Machine-learning estimates, not calculations

Compound & Symmetry & System & Functional & Remark & Result \\
\hline
bulk 2H-tungsten disulfide & P63/mmc, #194 & diffusion of interstitial Si, 2+ charge state & ML-HSE06 & - & migration barrier 1.28 eV \\
ordered Hf0.5Zr0.5O2 & Pc, #7 & I_{O}-N_{i} complex, long-range-ordered alloy & ML-predicted HSE06 & - & binding energy (positive if they attract) (I_O(+1) + N_i(+1) → I_O–N_i(+2)) 0.2 eV \\
monoclinic zirconia & - & Sc_{Zr}-Be_{i} complex & ML-predicted HSE06 & shallow levels aren't counted & transition level above valence band (+2/+1) 0.17 eV \\
tetragonal SrTiO3 & I4/mcm & Mg on Sr's site next to Y on Ti's site & ML-HSE06 & - & binding energy (positive if they attract) (Fermi level at the conduction band's bottom) 0.07 eV \\
monoclinic hafnium oxide & - & Nb_{Hf}-Cu_{i} complex & estimated HSE06 & - & binding energy (positive if they attract) (between neutral defects) 1.23 eV \\
rhombohedral yttrium oxyfluoride & R-3m, #166 & diffusion of interstitial Nb, 1+ charge state & estimated HSE06 & - & migration barrier 2.08 eV \\
indium phosphide & - & As_{In}-C_{In} complex & surrogate HSE06 & - & binding energy (positive if they attract) (Fermi level at the conduction band's bottom) 0.6 eV \\
zinc-blende GaAs & F-43m & vacancy of As next to interstitial Ni & ML-estimated HSE06 & shallow levels aren't counted & transition level above valence band (0/-1) 0.77 eV \\
β-gallium oxide & C2/m, #12 & Mg_{Ga}-Sr_{Ga} complex & ML-HSE06 & - & binding energy (positive if they attract) (between neutral defects) 0.64 eV \\
bulk 2H-tungsten diselenide & P63/mmc, #194 & diffusion of interstitial Be, 2+ charge state & ML-r2SCAN & - & migration barrier 0.92 eV \\
corundum alumina & R-3c, #167 & diffusion of Al-site Li via Al vacancies, 5- charge state & estimated r2SCAN & - & migration barrier 2.16 eV \\
bixbyite In2O3 & Ia-3 & P on O's site next to Sn on In's site & ML-predicted HSE06 & - & binding energy (positive if they attract) (P_O(+3) + Sn_In(+1) → P_O–Sn_In(+4)) -0.91 eV \\
2H-MoS2 & P63/mmc & Be on Mo's site next to W on Mo's site & ML-estimated HSE06 & - & binding energy (positive if they attract) (Fermi level at mid-gap) -0.1 eV \\
alpha-quartz silica & P3221, #154 & F_{i}-Li_{i} complex & ML-predicted HSE06 & - & binding energy (positive if they attract) (F_i(0) + Li_i(+1) → F_i–Li_i(+1)) 0.21 eV \\
wurtzite ZnO & P63mc & Ga on Zn's site next to interstitial Ni & ML-HSE06 & - & binding energy (positive if they attract) (Fermi level at mid-gap) -0.62 eV \\
silicon & - & Be_{Si}-Li_{i} complex & surrogate HSE06 & - & binding energy (positive if they attract) (Be_Si(-2) + Li_i(+1) → Be_Si–Li_i(-1)) 0.98 eV \\
gallium phosphide & - & diffusion of interstitial Mn, 2+ charge state & ML-HSE06 & - & migration barrier 0.86 eV \\
GaN & P63mc & Cu migration by the interstitial mechanism, wurtzite, charge +2 & surrogate HSE06 & - & migration barrier 0.88 eV \\
rock-salt titanium carbide & Fm-3m, #225 & diffusion of C-site Zn via C vacancies & ML-estimated r2SCAN & - & migration barrier 4.77 eV \\
tetragonal rutile tin dioxide & - & Mg_{Sn}-Be_{i} complex & ML-predicted HSE06 & - & binding energy (positive if they attract) (Fermi level at mid-gap) 2.68 eV \\
ZrSiO4 & I41/amd & Cd on Si's site next to Lu on Zr's site & ML-estimated HSE06 & - & binding energy (positive if they attract) (Cd_Si(-1) + Lu_Zr(-1) → Cd_Si–Lu_Zr(-2)) -0.12 eV \\
aluminum nitride & - & C_{N}-Cl_{i} complex & ML-estimated HSE06 & shallow levels aren't counted & transition level above valence band (+3/+2) 0.27 eV \\
zinc-blende Si0.5Ge0.5 & - & substitutional vanadium impurity at the Ge site complexed with an interstitial O atom, long-range-ordered alloy & ML-estimated HSE06 & - & binding energy (positive if they attract) (Fermi level at mid-gap) 0.66 eV \\
IGZO & P2/m, #10 & Ti_{Zn}-V_{O} complex, long-range-ordered alloy & surrogate HSE06 & shallow levels aren't counted & transition level above valence band (+4/+2) 2.04 eV \\
rutile germanium dioxide & P42/mnm, #136 & diffusion of interstitial Ba, 2+ charge state & ML-estimated r2SCAN & - & migration barrier 1.65 eV \\
magnesium oxide & - & diffusion of O-site P via O vacancies, 1+ charge state & ML-r2SCAN & - & migration barrier 3.11 eV \\
4H-silicon carbide & - & In_{C}-P_{Si} complex & ML-predicted HSE06 & shallow levels aren't counted & transition level above valence band (+1/0) 1.09 eV \\
diamond (carbon) & - & In_{C}-Si_{C} complex & ML-estimated HSE06 & shallow levels aren't counted & transition level above valence band (0/-1) 3.01 eV \\
rutile TiO2 & P42/mnm & Zn on Ti's site next to Zn on Ti's site & estimated HSE06 & - & binding energy (positive if they attract) (Zn_Ti(-2) + Zn_Ti(-2) → Zn_Ti–Zn_Ti(-4)) -0.2 eV \\
zinc-blende ZnSe & F-43m & Ge on Zn's site next to W on Zn's site & ML-predicted HSE06 & - & binding energy (positive if they attract) (Ge_Zn(+2) + W_Zn(+2) → Ge_Zn–W_Zn(+4)) -1.29 eV \\
Cu2O & Pn-3m & As on O's site next to Te on O's site & ML-estimated HSE06 & - & binding energy (positive if they attract) (Fermi level at the valence band's top) 0.76 eV \\
zircon-type hafnium silicate & - & Si_{Hf}-Zr_{Si} complex & ML-predicted HSE06 & shallow levels aren't counted & transition level above valence band (+1/0) 0.78 eV \\